Sc4Nb5Zr4N5 (P-3m1); ML-r²SCAN; phonon-limited resistivity at 300 K: 63 μΩ cm
AlFe10Ir (Pm); ML-PBEsol + spin-orbit coupling; phonon-limited resistivity at 300 K: 32 μΩ cm
Sr6Lu4Bi5O16 (Cm); ML-r²SCAN; phonon-limited resistivity at 300 K: 44 μΩ cm
In3W2NiCu3 (I4mm); ML-r²SCAN; phonon-limited resistivity at 300 K: 24 μΩ cm
LuNiC2 (Amm2); ML-r²SCAN; phonon-limited resistivity at 300 K: 58 μΩ cm
Cu5Ga (P-62m); ML-r²SCAN; phonon-limited resistivity at 300 K: 4.3 μΩ cm
Tb2PdSc6Al9 (P6/mmm); ML-r²SCAN; phonon-limited resistivity at 300 K: 49 μΩ cm
NiW2 (I4/mmm); ML-r²SCAN; phonon-limited resistivity at 300 K: 14 μΩ cm